According to ML-r²SCAN+rVV10 with HSE06 band edges, Pm-3m ZrRh3(110) on Cm ScAl3N4(010) [wurtzite (11-20)] (remark: this method failed a lab check) has a p-SBH of 2.5 eV.